Surrogate-model predictions

formula; case; functional; binding energy of the complex (energy released on pairing) for n-type limit, EF = Ec [eV]
ferroelectric orthorhombic hafnium oxide; Ta_Hf-Co_i associate; estimated HSE06 hybrid DFT; 0.15